Crystal, Method, Remark, Work of adhesion W_ad for rigid separation [J/m2]
"interface between crystalline TaWN2 and a-ZrO2, with 7 interfacial O atoms per nm²", ML-r²SCAN, a learned potential made the glass, 4.35